All values below are estimates from a machine-learned model of what the named method would give, not calculations or measurements. Some random noise has been added.

Next is a defect pair in wurtzite GaN with the Cu_i defect next to Nb at an interstitial site, where ML-predicted HSE06 puts the neutral binding energy (referenced to the two isolated neutral defects, positive if pairing is favoured) at 1.3 eV.
For a system consisting of a film of Au(001) on CrB-type VB(111) with Si at a coverage of 1/3 ML at the interface (remark: not checked against measurements), the ML-predicted r2SCAN relaxed separation energy per unit area is about 2.25 J/m2.
Within the ML-predicted HSE06 approximation, the binding energy (neutral pair relative to its separate neutral parts, positive if bound) for Mn at a site normally held by Ge in the first coordination shell of an extra Zr atom between lattice sites in germanium takes the value 2.33 eV.
Density functional theory with ML-predicted r2SCAN puts the interfacial work of separation (both surfaces relaxed, impurity retained by the one that binds it more strongly) for the RuAl(110)/α-MoB-type WB(112) boundary decorated with F at a dose of 7.8e14 cm^-2 (remark: not checked against measurements) at 0.5 J/m².
We report the ML-predicted HSE06 vacancy-dopant cluster binding energy (amount by which the neutral cluster lies below all its isolated neutral parts) for a vacancy decorated with one Sn and two N on adjacent substitutional sites in Si (Fd-3m) as 5.9 eV.
The ML-predicted HSE06 result for the total binding energy of the SnSb2V complex in silicon (remark: all defects neutral) is 4.2 eV.
At the ML-predicted HSE06 level, the binding energy (energy released when two neutral defects form a neutral pair) for an interstitial vanadium atom and interstitial Ni in adjacent positions in the MgO lattice is about 2.5 eV.
